Estimated by a model fitted to DFT

With estimated HSE06, we obtain for Nb occupying one Hf site next to the Br-on-O substitution in monoclinic HfO2 in P21/c a binding energy of the 0 complex of 0.8 eV.